Surrogate-model predictions

Compound  Theory  Remark  Work of separation [J/m²]
hexagonal PtSb (101̄1) grown on α-Al (110)  ML-r²SCAN+rVV10  -  2.92
P63/mmc Co(10-10) on P21/c NdSe2(10-2)  ML-r²SCAN+rVV10  this method failed a lab check: work of separation  2.08
trigonal BaZnO₂ (011̄2) grown on orthorhombic Zn₂SnO₄ (001) [spinel (100)]  ML-r²SCAN+rVV10  -  1.89
4H-CdBr₂ (0001) [4H polytype] grown on orthorhombic AlInN₂ (110) [wurtzite (10-10)]  ML-r²SCAN+rVV10  -  0.37
F-43m AlSb(110) on R-3m BaGeF6(01-12)  ML-r²SCAN+rVV10  -  0.45
Pnma BaBr2(001) on R-3m NaScO2(0001)  ML-r²SCAN+rVV10  -  0.69
tetragonal AlGaAs₂ (112) [zincblende (110)] grown on perovskite NdRhO₃ (001)  ML-r²SCAN+rVV10  -  2.09
hexagonal WS₂ (0001) grown on tetragonal Bi₂OS₂ (001)  ML-r²SCAN+rVV10  -  0.36
cubic VH₂ (111) grown on chalcopyrite AgAlTe₂ (110)  ML-r²SCAN+rVV10  this method failed a lab check: work of separation  0.54
I4/mmm NbGa3(001) on P63/mmc Pt2B(0001)  ML-r²SCAN+rVV10  -  3.64
orthorhombic V₆Si₅ (010) grown on rhombohedral KLaO₂ (101̄4)  ML-r²SCAN+rVV10  this method failed a lab check: work of separation  1.11
tetragonal Zr₃Si (100) grown on cubic Cu₃Au (110)  ML-r²SCAN+rVV10  -  3.59
tetragonal LaCuOSe (100) grown on cubic CdS (110)  ML-r²SCAN+rVV10  -  0.66
cubic LaSn₃ (100) grown on cubic MgPd (110)  ML-r²SCAN+rVV10  -  1.87
hexagonal Be (0001) grown on trigonal Se (101̄0)  ML-r²SCAN+rVV10  this method failed a lab check: work of separation  1.32
orthorhombic Y₄C₅ (010) grown on rutile RuO₂ (110)  ML-r²SCAN+rVV10  -  4.25